Surrogate-model predictions

We ran ML-predicted HSE06 on a single S atom replacing O as a nearest neighbour of the C_i defect in bixbyite Sc2O3 and found that its energy released by the reaction S_O(+2) + C_i(+4) → S_O–C_i(+6) is -1.21 eV. When a nearest-neighbor pair of a Lu_Hf substitution and Be substituting for Hf in hafnon, HfSiO4 is calculated with surrogate HSE06, the E_B (neutral) is 1.17 eV. We ran ML-predicted HSE06 on the Fe_Mo-Co_i complex in 2H-MoS2 [P63/mmc] and found that its pair binding energy (Fe_Mo(0) + Co_i(0) → Fe_Mo–Co_i(0)) is 0.05 eV. We ran ML-HSE06 on N at a site normally held by As paired with a single Cl interstitial at nearest-neighbour distance in zinc-blende GaAs and found that its binding energy at E_F = the conduction band's bottom is 0.65 eV. When the O_i defect and the I-on-N substitution side by side in β-Si3N4 is calculated with surrogate HSE06, the binding energy of the neutral pair is 5.55 eV. When the B-on-Zr substitution next to substitutional Mg on the Zr site in monoclinic ZrO2 [P21/c] is calculated with surrogate HSE06, the binding energy with the Fermi level at the conduction band's bottom is -0.13 eV. We ran ML-HSE06 on one Ba atom in place of a host In atom as a nearest neighbour of Li substituting for In in In0.5Ga0.5As, with In and Ga in alternate (001) planes (the real alloy is mostly random) and found that its defect-pair binding energy for Ba_In(+1) + Li_In(0) → Ba_In–Li_In(+1) is 0.85 eV. We ran ML-predicted HSE06 on Cd at a site normally held by In and a single Ta atom replacing In side by side in ZB InP and found that its energy gain upon Cd_In(-1) + Ta_In(+1) → Cd_In–Ta_In(0) is 0.34 eV. We ran ML-predicted HSE06 on a complex of substitutional Bi on the Si site and an interstitial Cr atom at nearest-neighbour separation in silicon and found that its binding energy (positive if they attract) (Bi_Si(0) + Cr_i(+1) → Bi_Si–Cr_i(+1)) is 0.26 eV. We ran ML-predicted HSE06 on an interstitial N atom paired with a vacancy left by a missing Ga atom at nearest-neighbour distance in wurtzite GaN [P63mc] and found that its binding energy with pair and constituents neutral is 4.8 eV. When a vanadium dopant on a C site next to a Ti dopant on a Si site in 4H-SiC is calculated with ML-estimated DFT-HSE06, the complex binding energy for neutral pair from neutral constituents (positive means attraction) is 0.76 eV. When Na on Hf's site next to Ta on Hf's site in monoclinic HfO2 [P21/c] is calculated with estimated HSE06, the equilibrium binding energy at mid-gap is 0.92 eV. We ran estimated HSE06 on Li on Ce's site next to Sn on Ce's site in fluorite CeO2 and found that its fixed-charge binding energy (q = -3) is 0.37 eV. We ran ML-estimated HSE06 on one Ge atom in place of a host Ti atom and Ba substituting for Ti side by side in anatase TiO2 and found that its fixed-charge binding energy (q = +1) is 0.48 eV. When Li in place of one Si atom paired with a F_i interstitial in alpha-quartz SiO2 is calculated with estimated HSE06, the energy gain upon Li_Si(0) + F_i(0) → Li_Si–F_i(0) is 2.45 eV. When In on Ga's site next to La on Ga's site in β-Ga2O3 is calculated with ML-HSE06, the binding energy with the Fermi level at the conduction band's bottom is -0.01 eV. When Nb on Sn's site next to Te on O's site in rutile SnO2 [P42/mnm] is calculated with estimated HSE06, the pair binding energy at total charge +1 is 0.29 eV. We ran ML-predicted HSE06 on the Ag_Mg-Na_Mg complex in MgO [Fm-3m] and found that its binding energy with pair and constituents neutral is 0.98 eV. We ran ML-predicted hybrid DFT (HSE06) on S on Ge's site next to vanadium (V, which isn't a vacancy) on Ge's site in diamond-cubic Ge [Fd-3m] and found that its pairing energy (S$_\text{Ge}^{0}$ + vanadium$_\text{Ge}^{+}$ ⇌ (S$_\text{Ge}$-vanadium$_\text{Ge}$)$^{+}$, > 0 is attractive) is 1.42 eV. When the F_As substitutional defect and substitutional I on the As site on neighbouring sites in zinc-blende AlAs [F-43m] is calculated with ML-estimated HSE06, the binding energy (positive if they attract) (between neutral defects) is 1.8 eV. When the Nb_B-V_N pair in cubic BN is calculated with ML-HSE06, the energy gain upon Nb_B(0) + v_N(0) → Nb_B–v_N(0) is 5.37 eV. We ran ML-predicted HSE06 on a nearest-neighbor pair of a vacancy on the Zn site and B substituting for Zn in InGaZnO4 [P2/m] (an ordered alloy) and found that its binding energy associated with B_Zn(+1) + v_Zn(+1) → B_Zn–v_Zn(+2) is 0.35 eV. When the nearest-neighbour pair of Be substituting for Ga and B substituting for Ga in cubic GaP is calculated with ML-estimated HSE06, the binding energy with the Fermi level at the conduction band's bottom is -0.07 eV. When an As atom occupying a Ge site next to Y at a Ge site in α-quartz GeO2 [P3121] is calculated with estimated HSE06, the pair binding energy at total charge -2 is 0.19 eV.